Surrogate-model predictions

When orthorhombic Fe3Al2Si4 (010) on L10 MnPt (101) is calculated with surrogate r2SCAN+rVV10, the W_sep is 3.14 J m-2.
We ran surrogate r2SCAN+rVV10 on NiAs-type RhTe (10-10) on rhombohedral Ti5Al2C3 (0001) and found that its W_sep is 3.39 J m-2.
When monoclinic BiVO4 (010) on anti-PbCl2-type Cs2S (100) is calculated with surrogate r2SCAN+rVV10, the W_sep is 0.54 J m-2.
When P-3m1 La2O2Se(01-11) on P-3m1 Sm2O2Se(01-11) is calculated with surrogate r2SCAN+rVV10, the W_sep is 1.24 J m-2.
We ran surrogate r2SCAN+rVV10 on orthorhombic Pb3O4 (100) on cubic MgTe2 (110) and found that its W_sep is 0.71 J m-2.
When orthorhombic Nb2C (100) on hexagonal PtSn (10-11) is calculated with surrogate r2SCAN+rVV10, the W_sep is 3.44 J m-2.
When tetragonal Ta2Si (112) on cubic LaCd (111) is calculated with surrogate r2SCAN+rVV10, the W_sep is 2.69 J m-2.
We ran surrogate r2SCAN+rVV10 on C15 ScNi2 (111) on rhombohedral YOF (0001) (remark: this method failed a lab check: work of separation) and found that its W_sep is 0.89 J m-2.
When fcc Cu (100) on tetragonal CuAlSe2 (103) is calculated with surrogate r2SCAN+rVV10 (remark: this method failed a lab check: work of separation), the W_sep is 1.63 J m-2.
When anti-ThCr2Si2-type Gd2BiO2 (101) on hexagonal SrIn2P2 (0001) is calculated with surrogate r2SCAN+rVV10 (remark: this method failed a lab check: work of separation), the W_sep is 1.07 J m-2.
When cubic LaPb3 (100) on B2 HoRh (110) is calculated with surrogate r2SCAN+rVV10, the W_sep is 1.9 J m-2.
We ran surrogate r2SCAN+rVV10 on P63/mmc TaS2(0001) on Pnma TaVO5(100) (remark: this method failed a lab check: work of separation) and found that its W_sep is 0.15 J m-2.
We ran surrogate r2SCAN+rVV10 on Fm-3m Li3Sb(111) on F-43m InSb(111)A and found that its W_sep is 1.06 J m-2.
When hexagonal YCuO2 (11-20) on cubic Cs2GeF6 (111) is calculated with surrogate r2SCAN+rVV10, the W_sep is 0.49 J m-2.
We ran surrogate r2SCAN+rVV10 on tetragonal InGaP2 (100) [zincblende (110)] on cubic Si (110) and found that its W_sep is 2.8 J m-2.
When Pnma HfSi(210) on I41md TaAs(001) is calculated with surrogate r2SCAN+rVV10, the W_sep is 3.75 J m-2.
We ran surrogate r2SCAN+rVV10 on a Fe (110)/LaInO3 (001) stack (remark: this method failed a lab check: a work of adhesion's change between two substrates) and found that its W_sep is 2.15 J m-2.
We ran surrogate r2SCAN+rVV10 on tetragonal TiAl3 (101) on monoclinic LuNbO4 (110) (remark: this method failed a lab check: work of separation) and found that its W_sep is 1.36 J m-2.
When orthorhombic Ca3SiO (110) on benitoite-type BaTiSi3O9 (0001) is calculated with surrogate r2SCAN+rVV10, the W_sep is 1.65 J m-2.
When orthorhombic LaRh (010) on cubic KTaO3 (110) is calculated with surrogate r2SCAN+rVV10 (remark: this method failed a lab check: work of separation), the W_sep is 1.3 J m-2.
We ran surrogate r2SCAN+rVV10 on orthorhombic MoP2 (010) on orthorhombic Ca2Ge (001) (remark: this method failed a lab check: work of separation) and found that its W_sep is 1.5 J m-2.
When P-3m1 CaCd2Sb2(0001) on Fm-3m ZrO2(111) is calculated with surrogate r2SCAN+rVV10, the W_sep is 0.51 J m-2.
When fcc Co (111) on cubic MnO (100) is calculated with surrogate r2SCAN+rVV10 (remark: this method failed a lab check: work of separation), the W_sep is 1.45 J m-2.
When trigonal HfS2 (0001) on orthorhombic KAuO2 (001) is calculated with surrogate r2SCAN+rVV10, the W_sep is 0.34 J m-2.
We ran surrogate r2SCAN+rVV10 on orthorhombic CoB (001) on cubic Sc3InN (100) and found that its W_sep is 3.87 J m-2.
When orthorhombic PdGe (101) on tetragonal Mn2Au (103) is calculated with surrogate r2SCAN+rVV10, the W_sep is 2.49 J m-2.
When bcc K (110) on orthorhombic Na2PtO2 (011) is calculated with surrogate r2SCAN+rVV10 (remark: this method failed a lab check: work of separation), the W_sep is 0.35 J m-2.
When cubic ScPt (110) on hexagonal Pt2Ge (10-10) is calculated with surrogate r2SCAN+rVV10, the W_sep is 3.36 J m-2.
We ran surrogate r2SCAN+rVV10 on monoclinic NbSb2 (001) on tetragonal W5Si3 (100) and found that its W_sep is 2.41 J m-2.
We ran surrogate r2SCAN+rVV10 on hexagonal WC (10-10) on orthorhombic CoB (210) and found that its W_sep is 4.18 J m-2.
When B2 TiTc (100) on tetragonal SrGa4 (103) is calculated with surrogate r2SCAN+rVV10, the W_sep is 3.21 J m-2.
When tetragonal Mo5Si3 (101) on L12 HfIr3 (111) is calculated with surrogate r2SCAN+rVV10, the W_sep is 5.17 J m-2.